Neural-network predictions for known or invented materials (not first-principles results)

## monoclinic NiO4W, neutral vacancy on the W sublattice, W-rich
ML-r2SCAN results
formation enthalpy: 13.60 eV